Neural-network predictions for materials that may not exist (not calculations):

1. LaCrCu3Ag2O10 (#14): ML-r2SCAN+U tensile modulus 120 GPa
2. Ba2LuTiHO5 (P4/mmm): ML-HSEsol net spin moment 0.000 μ_B/atom